Machine-learning estimates, not calculations

surrogate HSE06 gives the first-neighbour pair formed by a vacant Si site and substitutional B on the Si site in beta-Si3N4 (space group P63/m) (remark: shallow levels aren't counted) a +1/0 ionization level above the VBM of 0.4 eV.

ML-HSE06 gives Te on O's site next to W on Zr's site in HfZrO4 (space group Pc) (an ordered alloy) (remark: shallow levels aren't counted) a E(-1/-2) − E_VBM of 4.81 eV.

surrogate HSE06 gives interstitial H immediately neighbouring a single Ge atom replacing Al in θ-Al2O3 (space group C2/m) (remark: shallow levels aren't counted) a +2/0 charge-state transition energy above the VBM of 3.43 eV.

estimated HSE06 predicts that the first-neighbour pair formed by an extra Be atom between lattice sites and the Se-on-N substitution in hexagonal BN (remark: shallow levels aren't counted) has a transition level above valence band (0/-1) of 5.18 eV.

ML-estimated HSE06 gives Se substituting for O beside As substituting for O in monoclinic ZrO2 (space group P21/c) (remark: shallow levels aren't counted) a ε(+8/+7) − E_V of 0.06 eV.

surrogate HSE06 gives Si replacing an O atom next to the O vacancy in monoclinic HfO2 (remark: shallow levels aren't counted) a transition level above valence band (-1/-2) of 4.94 eV.

surrogate HSE06 predicts that As occupying one C site as a nearest neighbour of an extra C atom between lattice sites in 4H-SiC (remark: shallow levels aren't counted) has a location of ε(+2/+1) above the valence band edge of 1.16 eV.

ML-estimated HSE06 predicts that a vacancy of Si next to interstitial Cl in sinoite (Si2N2O) (remark: shallow levels aren't counted) has a ε(-2/-3) referenced to the valence band edge of 4.15 eV.

ML-estimated HSE06 gives the Ag_Al-Li_i pair in wurtzite AlN (remark: shallow levels aren't counted) a (+1/0) level measured from the valence band maximum of 0.62 eV.

ML-estimated HSE06 predicts that an extra, interstitial Cu atom beside substitutional Zr on the Ga sublattice in monoclinic Ga2O3 (remark: shallow levels aren't counted) has a position of the +3/+2 level above the VBM of 1.46 eV.

surrogate HSE06 gives Cl on the Sb sublattice and substitutional Al on the Ga site on neighbouring sites in zinc-blende GaSb (remark: shallow levels aren't counted) a +1/0 level, VBM-referenced of 0.33 eV.

surrogate HSE06 predicts that B on Mg's site next to S on O's site in periclase (MgO) (remark: shallow levels aren't counted) has a transition level above valence band (+3/+1) of 0.59 eV.

estimated HSE06 predicts that the first-neighbour pair formed by the In-on-Ga substitution and one C atom in an interstitial position in wurtzite GaN (remark: shallow levels aren't counted) has a transition level above valence band (0/-1) of 2.95 eV.

ML-estimated HSE06 gives a F_O substitution next to substitutional selenium on the oxygen sublattice in α-quartz SiO2 (remark: shallow levels aren't counted) an energy of the +2/+1 transition above the valence band top of 0.56 eV.

surrogate HSE06 gives F replacing an O atom paired with Se substituting for O in bixbyite Sc2O3 (remark: shallow levels aren't counted) a +1/-1 ionization level above the VBM of 5.11 eV.

estimated DFT-HSE06 predicts that substitutional Te next to interstitial vanadium in diamond-cubic Ge (space group Fd-3m) (remark: shallow levels aren't counted) has a (2+/+) double donor level above the valence band of 0.38 eV.

ML-predicted HSE06 predicts that oxygen replacing a carbon atom next to an extra, interstitial carbon atom in C (space group Fd-3m) (remark: shallow levels aren't counted) has a position of the -1/-2 level above the VBM of 5.13 eV.

ML-predicted HSE06 predicts that As on the Ga sublattice and substitutional Ti on the Ga site side by side in In0.5Ga0.5As, with In and Ga in alternate (001) planes (the real alloy is mostly random) (remark: shallow levels aren't counted) has a +2/+1 ionization level above the VBM of 0.25 eV.

ML-HSE06 predicts that Sb at an In site next to a missing O atom in cubic In2O3 (remark: shallow levels aren't counted) has a thermodynamic +4/+3 level above the valence band of 1.74 eV.

ML-predicted HSE06 predicts that the Ga_La-P_La complex in hexagonal La2O3 (remark: shallow levels aren't counted) has a ε(-4/-5) above the valence band maximum of 5.12 eV.

ML-estimated HSE06 predicts that a complex of Ga on the F site and Ge substituting for Ca in CaF2 (space group Fm-3m) (remark: shallow levels aren't counted) has a (-1/-2) level measured from the valence band maximum of 8.13 eV.

ML-HSE06 gives niobium replacing a molybdenum atom beside gallium replacing a molybdenum atom in 2H-MoS2 (space group P63/mmc) (remark: shallow levels aren't counted) a transition level above valence band (0/-1) of 0.11 eV.

surrogate HSE06 gives interstitial F beside substitutional P on the Te sublattice in zinc-blende CdTe (space group F-43m) (remark: shallow levels aren't counted) a 0/-2 charge-state transition energy above the VBM of 0.74 eV.

surrogate HSE06 gives a complex of Ta at a Ga site and Te replacing an As atom in zinc-blende GaAs (remark: shallow levels aren't counted) an energy of the +3/+2 transition above the valence band top of 0.13 eV.

ML-predicted HSE06 gives a complex of a Mg_Y substitution and interstitial F in bixbyite Y2O3 (remark: shallow levels aren't counted) a E(0/-1) − E_VBM of 1.6 eV.